Machine-learning estimates, not calculations

CsCl-type VTc (100) with a hexagonal PdTe (0001) overlayer; ML-predicted r2SCAN+rVV10; W_sep: 3.8 J m-2
rhombohedral Sb2Te3 (0001) with a C49 ZrSi2 (001) overlayer; ML-predicted r2SCAN+rVV10 (remark: this method failed a lab check: work of separation); W_sep: 0.7 J m-2
Pbcn W2C(101) on I4/mmm Y2BiO2(101); ML-predicted r2SCAN+rVV10; W_sep: 2.6 J m-2
trigonal GeO2 (10-10) with a monoclinic Mg3P2O8 (011) overlayer; ML-predicted r2SCAN+rVV10; W_sep: 1.6 J m-2
cubic Rb2S (110) with a loellingite FeAs2 (010) overlayer; ML-predicted r2SCAN+rVV10; W_sep: 0.4 J m-2
tetragonal PaAs2 (001) with an orthorhombic Cu3Sn (021) overlayer; ML-predicted r2SCAN+rVV10; W_sep: 1.4 J m-2
ε-TaN-structured TaN (11−20)–AgMg (110) interface; ML-predicted r2SCAN+rVV10 (remark: this method has passed no lab check, and failed one on pairs that react); W_sep: 1.6 J m-2
rhombohedral KErTe2 (10-14) with a hexagonal HfB2 (10-11) overlayer; ML-predicted r2SCAN+rVV10 (remark: this method failed a lab check: work of separation); W_sep: 1.2 J m-2
tetragonal NbP (103) with a CrSi2-type NbGe2 (10-10) overlayer; ML-predicted r2SCAN+rVV10; W_sep: 2.6 J m-2
P63/mmc Mg(10-10) on Pm-3m YMg(110); ML-predicted r2SCAN+rVV10; W_sep: 1.7 J m-2
tetragonal Hf5Te4 (110) with a cubic TiC (100) overlayer; ML-predicted r2SCAN+rVV10; W_sep: 1.3 J m-2
rhombohedral YOF (0001) with a trigonal GaAsO4 (0001) overlayer; ML-predicted r2SCAN+rVV10; W_sep: 0.9 J m-2